| formula | space group | case | theory | remark | ionization potential (IP) [eV] |
|---|---|---|---|---|---|
| YGaO3 | C2/c | (100) surface, from the bulk band edges | ML-r²SCAN | - | 7.53 |
| (001)-oriented RaCuFeF7 surface | C2, monoclinic | from the bulk band edges | ML-HSE06 | - | 8.25 |
| (001)-oriented Sn6Pb3O16 surface | P42/nmc, tetragonal | from the bulk band edges | ML-r²SCAN | - | 5.83 |
| (10-1)-oriented Ca2NiHfO6 surface | P21/c, monoclinic | from the bulk band edges | ML-r²SCAN+U | - | 6.57 |
| (11-23)-oriented Bi2(SO4)3 surface | R-3c, rhombohedral | from the bulk band edges | ML-r²SCAN | - | 7.77 |
| (110)-oriented TiVCo2SnBi surface | P-4m2, tetragonal | from the bulk band edges | ML-HSE06 | - | 4.63 |
| (10-14)-oriented KMgF3 surface | R-3c, rhombohedral | from the bulk band edges | ML-r²SCAN | - | 9.11 |
| (111)-oriented AgZn3InS5 surface | C2221, orthorhombic | from the bulk band edges | ML-r²SCAN+rVV10 | - | 6.03 |
| (100)-oriented Zn8PtSi2O14 surface | C2, monoclinic | from the bulk band edges | ML-HSE06 | - | 7.07 |
| (110)-oriented RaLa2ZnO5 surface | I4/mcm, tetragonal | from the bulk band edges | ML-r²SCAN | - | 3.92 |
| BaYO(BO3) | Pmma | (100) surface, from the bulk band edges | ML-r²SCAN | - | 5.26 |
| (21-31)-oriented YNbF6 surface | R3, rhombohedral | from the bulk band edges | ML-HSE06 | - | 5.38 |
| (110)-oriented SrCaZrF8 surface | C2/c, monoclinic | from the bulk band edges | ML-r²SCAN | - | 8.79 |
| (22-1)-oriented C8H4O4Sr surface | C2, monoclinic | from the bulk band edges | ML-HSE06 | - | 6.70 |
| (10-10)-oriented SnSi3O8 surface | P3221, trigonal | from the bulk band edges | ML-HSE06 | - | 9.30 |
| (311)-oriented C12H6F2N2O4Zn surface | Fdd2, orthorhombic | from the bulk band edges | ML-r²SCAN+rVV10 | - | 6.86 |
| (010)-oriented Rb2U2O7 surface | C2/m, monoclinic | from the bulk band edges | ML-HSE06 | - | 5.29 |
| NiPdF6 | R-3 | (10-11) surface, from the bulk band edges | ML-r²SCAN+U | - | 9.85 |
| (100)-oriented Cu4MoO5 surface | P42nm, tetragonal | from the bulk band edges | ML-r²SCAN | - | 4.85 |
| (10-10)-oriented DyCo(CN)6 surface | P63/mmc, hexagonal | from the bulk band edges | ML-r²SCAN | 4f levels left out | 7.86 |
| CaY2O4 | Fd-3m | (111) surface, from the bulk band edges | ML-HSE06 | - | 3.96 |
| (011)-oriented Ba3(CO3)Br4 surface | Pnma, orthorhombic | from the bulk band edges | ML-r²SCAN | - | 6.46 |
| (111)-oriented K6Ge8Te9Se2 surface | Fm-3m, cubic | from the bulk band edges | ML-r²SCAN | - | 4.24 |
| (010)-oriented SrCdZnAsP surface | Cmc21, orthorhombic | from the bulk band edges | ML-r²SCAN | - | 3.97 |
| (10-10)-oriented In(CO3)F surface | P-62m, hexagonal | from the bulk band edges | ML-HSE06 | - | 9.34 |
| (110)-oriented C2H8Li2N8O8 surface | Pbcn, orthorhombic | from the bulk band edges | ML-HSE06 | - | 7.66 |
| (001)-oriented Al5P3Se3 surface | Pmm2, orthorhombic | from the bulk band edges | ML-r²SCAN | - | 5.96 |
| (10-2)-oriented C10H10Br2N6O2Zn surface | P21/m, monoclinic | from the bulk band edges | ML-HSE06 | - | 6.68 |
| CaTi2O4 | Pnma | (101) surface, from the bulk band edges | ML-HSE06 | - | 4.05 |
| Ba2Zr7O16 | R-3 | (10-10) surface, from the bulk band edges | ML-r²SCAN | - | 6.38 |
| (010)-oriented Mn3CrO4 surface | Cmmm, orthorhombic | from the bulk band edges | ML-HSE06 | - | 4.15 |
| Cs2O2 | Immm | (031) surface, from the bulk band edges | ML-HSE06 | - | 2.18 |